Q: What does ML-r2SCAN and HSE06 give for Sr₄U₃AsRh₄O₂₄ (Pmc2₁)?
A: The electronic permittivity is 5.49.

Task: estimate the ML-DFT (r2SCAN) result for a-HfO₂ with a W₃Hf overlayer (remark: a learned potential made the glass; this method failed a lab check).
Answer: effective work function 3.67 eV

Task: estimate the ML-r2SCAN with hybrid band edges result for amorphous Al0.7Si0.3O1P0.43 on GaN (remark: a learned potential made the glass; this method failed a lab check).
Answer: electron barrier 2.65 eV

Task: estimate the ML-r2SCAN+U result for CoSbO4 (I41md).
Answer: hole mass 2.15 m_e

Task: estimate the ML-DFT (r2SCAN) result for Cs₂CaF₄ (I4/mmm) (at 300 K).
Answer: isotopically pure lattice thermal conductivity 1.50 W/(m K)

Task: estimate the ML-r2SCAN with HSE06 band edges result for a N vacancy defect (Va_N) in Sr₂InVN₄ (Pmn2₁) (remark: further charges may be stable).
Answer: transition level above valence band (0/-1) 2.28 eV

Task: estimate the ML-DFT (r2SCAN) result for the BaIn₂ (112̄1) surface (P6/mmm).
Answer: surface energy 0.60 J/m2

Task: estimate the ML-r2SCAN+rVV10 result for Ca4Au3Bi (Im-3m).
Answer: formation energy -0.84 eV/atom

Q: What does ML-r2SCAN+rVV10 give for Cs₆PbBr₈ (R3̄)?
A: The hole mass is 15.4 m_e.

Task: estimate the ML-DFT (r2SCAN) result for a-HfO₂ with a crystalline V₃Nb overlayer (remark: a learned potential made the glass; this method failed a lab check).
Answer: effective work function 3.75 eV

Task: estimate the ML-r2SCAN with hybrid band edges result for amorphous SrTiO3 on Si (remark: a learned potential made the glass; this method failed a lab check).
Answer: electron barrier 1.18 eV

Task: estimate the ML-hybrid DFT (HSE06) result for LiAgZnCO₄ (I4̄).
Answer: estimated band gap 3.05 eV